Machine-learning estimates, not calculations

According to ML-r2SCAN+rVV10, pentatungsten trisilicide (100) with a LuPd(100) overlayer has an interfacial work of separation of 3.37 J m-2.
According to ML-r2SCAN+rVV10, SmRh(110) with a BaAg₅(112̄1) overlayer has an interfacial work of separation of 1.93 J m-2.
At the ML-r2SCAN+rVV10 level, tin(110) with a ruthenium aluminide (110) overlayer shows an interfacial work of separation of 2.58 J m-2.
According to ML-r2SCAN+rVV10, titanium trialuminide (001) with a PtIn₂(111) overlayer has an interfacial work of separation of 2.27 J m-2.
According to ML-r2SCAN+rVV10, Pd₃Sn(111) with an osmium(0001) overlayer has an interfacial work of separation of 3.93 J m-2.
At the ML-r2SCAN+rVV10 level, vanadium aluminum carbide (101̄0) with a Cu₂SnTe₃(010) overlayer shows an interfacial work of separation of 1.1 J m-2.
According to ML-r2SCAN+rVV10, zinc aluminum selenide (100) with a zinc gallium selenide (100) overlayer has an interfacial work of separation of 1.33 J m-2.
At the ML-r2SCAN+rVV10 level, germanium(110) with a scandium(III) selenide (001) overlayer shows an interfacial work of separation of 1.14 J m-2.
According to ML-r2SCAN+rVV10, cobalt monogermanide (100) with an antimony(0001) overlayer has an interfacial work of separation of 1.12 J m-2.
According to ML-r2SCAN+rVV10, the lithium tantalate (112̄0)/antimony(0001) interface (remark: this method failed a lab check: a work of adhesion's change between two substrates) has an interfacial work of separation of 0.34 J m-2.
According to ML-r2SCAN+rVV10, the lithium carbonate (001)/ruthenium aluminide (110) interface (remark: this method failed a lab check: a work of adhesion's change between two substrates) has an interfacial work of separation of 0.39 J m-2.
According to ML-r2SCAN+rVV10, lead(100) with a niobium diarsenide (201̄) overlayer has an interfacial work of separation of 1.29 J m-2.
According to ML-r2SCAN+rVV10, niobium-germanium(100) with a zirconium dodecaboride (100) overlayer has an interfacial work of separation of 5.46 J m-2.
At the ML-r2SCAN+rVV10 level, titanium cobalt antimonide (110) with a Zr₅Al₃C(101̄0) overlayer (remark: this method failed a lab check: work of separation) shows an interfacial work of separation of 2.92 J m-2.
At the ML-r2SCAN+rVV10 level, Fd-3m YNi2(110) on P21/m HfSe3(10-1) (remark: this method failed a lab check: work of separation) shows an interfacial work of separation of 2.85 J m-2.
According to ML-r2SCAN+rVV10, the tantalum carbide (110)/cerium(001) interface (remark: this method has passed no lab check, and failed one on pairs that react) has an interfacial work of separation of 4.5 J m-2.
At the ML-r2SCAN+rVV10 level, zinc chloride (100) with a Ti₃AlC(100) overlayer (remark: this method failed a lab check: work of separation) shows an interfacial work of separation of 1.17 J m-2.
According to ML-r2SCAN+rVV10, nickel oxide (100) with a HoMg(100) overlayer (remark: this method failed a lab check: work of separation) has an interfacial work of separation of 2.04 J m-2.
At the ML-r2SCAN+rVV10 level, KLaO₂(0001) with a MgAl₂C₂(0001) overlayer shows an interfacial work of separation of 0.17 J m-2.
According to ML-r2SCAN+rVV10, P4/mmm CoPt(100) on I-42d MgSiAs2(110) (remark: this method failed a lab check: work of separation) has an interfacial work of separation of 2.62 J m-2.
At the ML-r2SCAN+rVV10 level, HoRh(111) with a SrPd₅(0001) overlayer shows an interfacial work of separation of 3.67 J m-2.
At the ML-r2SCAN+rVV10 level, TiRe(100) with a holmium monotelluride (100) overlayer shows an interfacial work of separation of 2.87 J m-2.
At the ML-r2SCAN+rVV10 level, Fm-3m VN(100) on Pa-3 PdAs2(100) shows an interfacial work of separation of 1.67 J m-2.
At the ML-r2SCAN+rVV10 level, BST50(110) [perovskite (100)] with a copper(I) sulfide (101) overlayer shows an interfacial work of separation of 0.67 J m-2.
At the ML-r2SCAN+rVV10 level, LaRh₂(111) with a magnesium diboride (101̄1) overlayer shows an interfacial work of separation of 2.57 J m-2.
According to ML-r2SCAN+rVV10, the potassium bromide (001)/aluminum(001) interface (remark: this method failed a lab check: a work of adhesion's change between two substrates) has an interfacial work of separation of 0.27 J m-2.
At the ML-r2SCAN+rVV10 level, CaGeN₂(100) with a TbHg(110) overlayer (remark: this method failed a lab check: work of separation) shows an interfacial work of separation of 2.64 J m-2.
At the ML-r2SCAN+rVV10 level, Zn(0001) on Na2O(110) (antifluorite structure) (remark: this method failed a lab check: a work of adhesion's change between two substrates) shows an interfacial work of separation of 1.12 J m-2.
According to ML-r2SCAN+rVV10, P42/mnm CoGa3(111) on P63mc MgTe(10-10) (remark: this method failed a lab check: work of separation) has an interfacial work of separation of 0.81 J m-2.
According to ML-r2SCAN+rVV10, lithium sulfide (111) with an indium monosulfide (010) overlayer has an interfacial work of separation of 0.4 J m-2.
According to ML-r2SCAN+rVV10, the titanium monoboride (101)/copper(111) interface (remark: this method has passed no lab check, and failed one on pairs that react) has an interfacial work of separation of 3.07 J m-2.
According to ML-r2SCAN+rVV10, arsenic triselenide (010) with a ruthenium aluminide (110) overlayer (remark: this method failed a lab check: work of separation) has an interfacial work of separation of 1.61 J m-2.